{"formula": "Ba2Pd2B3", "sg": "C2/m", "xc": "ML-r2SCAN", "Q_LSP (−ε′/ε″) at 633 nm": 0.06}
{"formula": "orthorhombic CaCo2Zr5", "sg": "Immm", "xc": "ML-r2SCAN", "bulk modulus B [GPa]": 78}